Machine-learning estimates, not calculations

We ran surrogate hybrid DFT (HSE06) on the hydrogen–manganese complex (H(i)–Mn(i)) in wurtzite GaN and found that its pair binding energy (H(i)• + Mn(i)• ⇌ (H(i)–Mn(i))••, energy released on pairing) is 0.27 eV.

When the aluminum–copper complex (Al(Mg)–Cu(i)) in rock-salt MgO is calculated with estimated hybrid DFT (HSE06), the pair binding energy (Al(Mg)• + Cu(i)• ⇌ (Al(Mg)–Cu(i))••, energy released on pairing) is -0.2 eV.